PdCu2Al3 (space group P4/mmm) by ML-r²SCAN => heat of formation -0.41 eV per atom
Ba2SiTe4 (space group Pnma) by ML-r²SCAN+rVV10 => heat of formation -1.26 eV per atom
Al3La5Rh7Si4 (space group Pbcm) by ML-r²SCAN => heat of formation -1.00 eV per atom
Ta4NbW3 intermetallic (space group Pmmm) by ML-GGA-PBEsol => heat of formation -0.06 eV per atom
CaCuSc7Zn18Zr7 (space group P4/mmm) by ML-r²SCAN => heat of formation -0.33 eV per atom
LaY3Sc3Ag2 intermetallic (space group P4/nmm) by ML-r²SCAN => heat of formation -0.09 eV per atom
Ag7Cs8F48NaSn8 (space group P-1) by ML-r²SCAN => heat of formation -2.58 eV per atom
Li52Ag2Bi9Sb9 (lithium silver bismuth antimonide) (space group C2/c) by ML-r²SCAN+rVV10 => heat of formation -0.65 eV per atom